osmium oxide tetrafluoride (space group P2_1/c)
functional: ML-r2SCAN+rVV10
formation energy: -1.74 eV/atom

Tl2SBr4Cl2 (space group I4/mmm)
functional: ML-HSE06
estimated band gap: 2.43 eV

a-B0.61Ca0.18Si0.15Al0.06O1.485
functional: ML-r2SCAN
remark: a learned potential made the glass
static dielectric constant: 5.74

BiBr2Cl (space group C2/m)
functional: ML-r2SCAN+rVV10
remark: without LO-TO splitting
highest zone-center phonon frequency: 218 cm-1

(10-10)-oriented ZnMn3C2 surface (space group P6_3/mmc)
functional: ML-r2SCAN+rVV10
work function: 4.44 eV

PdZn3Cd8Te12 (space group P1)
functional: ML-r2SCAN
electronic permittivity by r2SCAN: 9.2

Ru3Ti2Mg (space group P4/mmm)
functional: ML-r2SCAN
shear modulus: 85 GPa

F11H21NO7 (space group P2_1)
functional: ML-r2SCAN+rVV10
hole mass: 35 m_e